Compound & Symmetry & System & Theory & Remark & Result \\
\hline
Ag12In3Sn & P4/mmm & (100) surface & ML-r2SCAN & - & surface energy 0.83 J/m^2 \\
monoclinic Cu3BH6Pb4BrF28 & P21/c & - & ML-r2SCAN+rVV10 & - & me* 30 m0 \\
SrSiTeO6 & P-6c2 & As on O's site & ML-DD-RSH-CAM & further charges may be stable & transition level ε(+/0) measured from the VBM 4.42 eV \\
Ru & P63/mmc & dilute Hf solute & ML-r2SCAN & - & solution energy relative to the elemental solute -0.52 eV \\
monoclinic In3BaO7 & P21 & interchange of one In atom and one Ba atom, charge: 0 & ML-r2SCAN+U & - & swap energy ΔE_swap for two nearby atoms 1.99 eV \\
KTaxNb1−xO3 (x = 0.25)/KNbO3 heterojunction, strained to PrScO3 (001) & - & - & an ML model of a dielectric-dependent hybrid + spin-orbit coupling & this method failed a lab check & valence band offset ΔEv (positive if lower in KNbO3) -0.04 eV \\
monoclinic Ca2Mn2C3 & C2/m & neutral carbon monovacancy, C-rich & ML-r2SCAN & - & formation energy E_f 1.05 eV \\
CeB12 & Fm-3m & B migration by the vacancy mechanism, path: the easiest & ML-r2SCAN on a learned potential's paths & - & activation barrier for hopping 1.86 eV \\
Ag2ZnHf & Imm2 & - & ML-r2SCAN & - & bulk modulus B 120 GPa \\
orthorhombic CuIrS3 & Pca21 & - & ML-r2SCAN+rVV10 & - & predicted band gap Eg 0.00 eV \\
glassy Hf0.56Si0.44O0.98N0.68 & - & - & ML-r2SCAN with HSE06's shift & a learned potential made the glass; this method failed a lab check & predicted Tauc gap energy ET 3.91 eV \\
ZrNbNi2Ge4 & P4mm & (001) surface & ML-r2SCAN & - & workfunction 4.69 eV \\